At the ML-r2SCAN meta-GGA level, Tc₃Au₂Sr in No. 213 shows a L* value of 81.8. At the ML-r2SCAN meta-GGA level, Zr₄Cu₄Ir₄Pt₃Rh in No. 47 shows a L* value of 80.1. According to ML-r2SCAN meta-GGA, SrIr₅Zn₇ in No. 44 has a L* value of 79.4. According to ML-r2SCAN meta-GGA, Ti₅Zn₂In₄ in No. 55 has a L* value of 76.3.